- monoclinic Cs2NiTe3 [P2_1/m, monoclinic], Te–Ni exchange defect, charge: 0: ML-r2SCAN+rVV10 total energy change on exchanging the positions of two nearby atoms 2.0 eV
- Ni3Ge [Pm-3m], Ni and Ge on each other's sites, charge: 0: ML-r2SCAN meta-GGA total energy change on exchanging the positions of two nearby atoms 1.6 eV
- Ag3VO4 [C2/c], Ag and V on each other's sites, charge: 0: ML-r2SCAN meta-GGA total energy change on exchanging the positions of two nearby atoms 3.3 eV
- orthorhombic Nd3GaO6 [Cmc2_1, orthorhombic], Ga–Nd exchange defect, charge: 0: ML-r2SCAN meta-GGA total energy change on exchanging the positions of two nearby atoms 2.9 eV
- tetragonal ordered Mg0.5Zn0.5GeAs2 [I-4, tetragonal], Zn–Mg exchange defect, charge: 0: ML-r2SCAN+rVV10 total energy change on exchanging the positions of two nearby atoms -0.1 eV
- PtW [P63/mmc], W and Pt on each other's sites, charge: 0: ML-r2SCAN meta-GGA total energy change on exchanging the positions of two nearby atoms 1.8 eV
- monoclinic Ba3HfSe5 [C2/c, monoclinic], Hf–Se exchange defect, charge: 0: ML-r2SCAN meta-GGA total energy change on exchanging the positions of two nearby atoms 6.3 eV
- orthorhombic Sr3LiSmGa6S14 [Pmn2_1, orthorhombic], Ga–Sr exchange defect, charge: 0: ML-r2SCAN meta-GGA total energy change on exchanging the positions of two nearby atoms 2.6 eV
- rhombohedral LiPb3OsO6 [R-3c, rhombohedral], Pb–Li exchange defect, charge: 0: ML-r2SCAN meta-GGA total energy change on exchanging the positions of two nearby atoms 1.1 eV
- Ac(SO3)Br [Pnma], Br and O on each other's sites, charge: 0: ML-r2SCAN meta-GGA total energy change on exchanging the positions of two nearby atoms 3.5 eV
- orthorhombic Ba2Mg3Nb2SO9 [Pmm2, orthorhombic], Ba–Nb exchange defect, charge: 0: ML-r2SCAN meta-GGA total energy change on exchanging the positions of two nearby atoms 5.0 eV
- rhombohedral CrGaO2 [R-3m, rhombohedral], Cr–Ga exchange defect, charge: 0: ML-r2SCAN meta-GGA total energy change on exchanging the positions of two nearby atoms 2.1 eV
- monoclinic CaYMgTaO6 [Pc, monoclinic], Ta–Ca exchange defect, charge: 0: ML-r2SCAN+U total energy change on exchanging the positions of two nearby atoms 2.4 eV
- B35 CoSn, Co–Sn exchange defect, charge: 0: ML-r2SCAN meta-GGA total energy change on exchanging the positions of two nearby atoms 3.1 eV
- rhombohedral Li2CeB12 [R3c, rhombohedral], Li–Ce exchange defect, charge: 0: ML-r2SCAN meta-GGA total energy change on exchanging the positions of two nearby atoms 2.3 eV
- monoclinic Ni4Si3 [C2/c, monoclinic], Si–Ni exchange defect, charge: 0: ML-r2SCAN meta-GGA total energy change on exchanging the positions of two nearby atoms 1.9 eV
- monoclinic RbK3Sb2O5 [C2/m, monoclinic], K–Rb exchange defect, charge: 0: ML-r2SCAN meta-GGA total energy change on exchanging the positions of two nearby atoms 0.2 eV
- ZnSiO3 [C2/c], Zn and Si on each other's sites, charge: 0: ML-r2SCAN meta-GGA total energy change on exchanging the positions of two nearby atoms 2.5 eV
- tetragonal Co5B2As [I4/mcm, tetragonal], B–Co exchange defect, charge: 0: ML-r2SCAN meta-GGA total energy change on exchanging the positions of two nearby atoms 2.7 eV
- orthorhombic V3Se4 [Pbam, orthorhombic], Se–V exchange defect, charge: 0: ML-r2SCAN meta-GGA total energy change on exchanging the positions of two nearby atoms 5.9 eV
- orthorhombic HgN2O4 [Pmmn, orthorhombic], N–Hg exchange defect, charge: 0: ML-r2SCAN+U total energy change on exchanging the positions of two nearby atoms 3.5 eV
- orthorhombic ScRhSi2 [Immm, orthorhombic], Si–Rh exchange defect, charge: 0: ML-r2SCAN meta-GGA total energy change on exchanging the positions of two nearby atoms 1.8 eV
- monoclinic SrCaFeRuO6 [P2_1, monoclinic], Ru–Ca exchange defect, charge: 0: ML-r2SCAN meta-GGA total energy change on exchanging the positions of two nearby atoms 3.7 eV
- tetragonal Sc5N4 [P4_12_12, tetragonal], N–Sc exchange defect, charge: 0: ML-r2SCAN meta-GGA total energy change on exchanging the positions of two nearby atoms 11.1 eV
- cubic Ni2VS4 [Fd-3m, cubic], V–Ni exchange defect, charge: 0: ML-r2SCAN meta-GGA total energy change on exchanging the positions of two nearby atoms 1.0 eV
- trigonal In4Ga8As3P9 [P3m1, trigonal], As–P exchange defect, charge: 0: ML-r2SCAN+rVV10 total energy change on exchanging the positions of two nearby atoms -0.2 eV
- orthorhombic calcium iridate [Pnma, orthorhombic], Ca–Ir exchange defect, charge: 0: ML-r2SCAN meta-GGA total energy change on exchanging the positions of two nearby atoms 2.3 eV
- orthorhombic KGaAs4 [Pnma, orthorhombic], K–As exchange defect, charge: 0: ML-r2SCAN meta-GGA total energy change on exchanging the positions of two nearby atoms 2.9 eV
- orthorhombic Si5Pd2 [Ibam, orthorhombic], Pd–Si exchange defect, charge: 0: ML-r2SCAN meta-GGA total energy change on exchanging the positions of two nearby atoms 0.9 eV
- orthorhombic SrLa3Si4 [Imm2, orthorhombic], Sr–La exchange defect, charge: 0: ML-r2SCAN meta-GGA total energy change on exchanging the positions of two nearby atoms 0.0 eV
- tetragonal Y3Pt12Zn [P4/mmm, tetragonal], Zn–Pt exchange defect, charge: 0: ML-r2SCAN meta-GGA total energy change on exchanging the positions of two nearby atoms 0.4 eV
- orthorhombic LuMn2SiN [Cmcm, orthorhombic], Mn–Si exchange defect, charge: 0: ML-r2SCAN meta-GGA total energy change on exchanging the positions of two nearby atoms 2.6 eV